Estimates, from a fitted model

For each compound: ML-estimated thermal conductivity [W/(cm K)]; ML-estimated heat of formation [eV/atom]; ML-estimated Debye temperature [kelvin]
Na2SiSe3 0.0094 -1.03 198
Ba3GaSb3 0.0086 -1.03 182
HoCsP2O7 0.0153 -3.01 323
TiSSb 0.0288 -0.98 366
Ca2Te2H4WO11 0.0126 -1.82 303
FeScGd 0.065 -0.13 237
Rb4PbCl6 0.00473 -1.92 147
PdV2S6 0.126 -0.75 286
Cu0.92Co1.242Mn0.828S4 0.0324 -0.56 348
Nd2Ge2S7 0.0108 -1.36 272
Ca2.34Tm1.66Bi3 0.0143 -0.97 186
CaMgZr2O6 0.0370 -3.60 591
Mn0.5Al2Ni0.5 0.222 -0.36 530
Si3NiN4 0.213 -1.02 865
NbCu3Se0.45S3.55 0.0288 -0.70 288
TlK3Br4 0.0094 -1.72 143
W2Cs2S3O16 0.0184 -1.87 239
Sc1.9Pr0.1Yb2Nd2Ge6O21 0.0312 -2.89 448
Sc2Ti2O7 [C2/m] 0.0471 -3.54 559
CaFe2As1.89P0.11 0.0293 -0.60 257
SmBiO3 0.0133 -2.49 280
HoNa3Ge2O7 0.0234 -2.43 392
BaFeAsO5 0.0312 -2.16 355
Mg2Ti3O8 0.051 -3.25 656